Estimates for ideal, clean interfaces

{"compound": "Fm-3m Au(100) on Pbcn Mo2C(101)", "method": "surrogate r2SCAN+rVV10", "work of separation per unit area [J/m²]": 3.1}
{"compound": "P63/mmc V2AlC(10-10) on P21/c As2S3(010)", "method": "surrogate r2SCAN+rVV10", "remark": "this method failed a lab check: work of separation", "work of separation per unit area [J/m²]": 0.9}
{"compound": "Sr2NBr(0001) with a Ta2C(10-10) overlayer", "method": "surrogate r2SCAN+rVV10", "remark": "this method failed a lab check: work of separation", "work of separation per unit area [J/m²]": 1}
{"compound": "TaB(111) (CrB structure) with a Pd(111) overlayer", "method": "surrogate r2SCAN+rVV10", "remark": "this method has passed no lab check, and failed one on pairs that react", "interface separation energy [J/m²]": 4.5}
{"compound": "LuN(100) with a trigonal GeO2(10-11) overlayer", "method": "surrogate r2SCAN+rVV10", "work of separation per unit area [J/m²]": 1.9}
{"compound": "SiO2(110) (I-42d) with a PdCu3(110) overlayer", "method": "surrogate r2SCAN+rVV10", "remark": "this method failed a lab check: work of separation", "work of separation per unit area [J/m²]": 1.5}
{"compound": "YCo5(0001) with an YSe(100) overlayer", "method": "surrogate r2SCAN+rVV10", "work of separation per unit area [J/m²]": 2.6}
{"compound": "Pm-3m ScRh3(111) on I4/mcm Zr2Ni(110)", "method": "surrogate r2SCAN+rVV10", "work of separation per unit area [J/m²]": 4.8}